Substitutional Pd on the Al site (Pd_{Al}) in Al2O3 (No. 167) was studied in ML-PBE0 (remark: further charges may be stable), where its (1+/0) CTL above the VBM equals 3.0 eV.
An interstitial H atom (H_{i}) in V2O5 (No. 12) was studied in ML-HSE06 (remark: further charges may be stable), where its (1+/0) CTL above the VBM equals 2.4 eV.
Within ML-r2SCAN+rVV10 with HSE06 band edges, Ca on La's site in La2CuGaSe5 (Cmc21) (remark: further charges may be stable) is found to have a (1+/0) CTL above the VBM of 0.1 eV.
Substitutional Sr on the Ag site (Sr_{Ag}) in AgInTeSe (No. 9) was studied in ML-HSE06 (remark: further charges may be stable), where its (1+/0) CTL above the VBM equals 0.9 eV.
Substitutional Mg on the Cu site (Mg_{Cu}) in CuGa3As2Te2 (No. 115) was studied in ML-HSE06 (remark: further charges may be stable), where its (1+/0) CTL above the VBM equals 0.9 eV.
Within ML-HSE06, interstitial H in Li10Si4O13 (P-1) (remark: further charges may be stable) is found to have a (1+/0) CTL above the VBM of 4.4 eV.
Within ML-HSE06, substitutional F on the Se site (F_{Se}) in Be5SeS4 (No. 119) (remark: further charges may be stable) is found to have a (1+/0) CTL above the VBM of 3.0 eV.
Within ML-r2SCAN with HSE06 band edges, substitutional P on the Hf site (P_{Hf}) in Hf2ZnCuO6 (No. 47) (remark: further charges may be stable) is found to have a (1+/0) CTL above the VBM of 2.5 eV.
Within ML-r2SCAN with HSE06 band edges, substitutional F on the O site (F_{O}) in LaVO4 (No. 141) (remark: further charges may be stable) is found to have a (1+/0) CTL above the VBM of 3.4 eV.
Within ML-HSE06, a Sc-on-Cd antisite (Sc_{Cd}) in spinel CdSc2Se4 (remark: further charges may be stable) is found to have a (1+/0) CTL above the VBM of 1.4 eV.
Within ML-HSE06, substitutional Te on the P site (Te_{P}) in BP (No. 216) (remark: further charges may be stable) is found to have a (1+/0) CTL above the VBM of 2.0 eV.
Interstitial P in SrGe7P10 (P1) was studied in ML-r2SCAN with HSE06 band edges (remark: further charges may be stable), where its (1+/0) CTL above the VBM equals 1.1 eV.
A Te-on-Mg antisite (Te_{Mg}) in Mg5TeS4 (No. 119) was studied in ML-HSE06 (remark: further charges may be stable), where its (1+/0) CTL above the VBM equals 0.6 eV.
An interstitial H atom (H_{i}) in SnIn2S4 (No. 126) was studied in ML-HSE06 (remark: further charges may be stable), where its (1+/0) CTL above the VBM equals 1.5 eV.
Zr on Tm's site in Tm6UO12 (R-3) was studied in ML-HSE06 (remark: further charges may be stable; 4f levels left out), where its (1+/0) CTL above the VBM equals 2.6 eV.
Within ML-HSE06, substitutional Cl on the O site (Cl_{O}) in Ag2GeO3 (No. 19) (remark: further charges may be stable) is found to have a (1+/0) CTL above the VBM of 1.2 eV.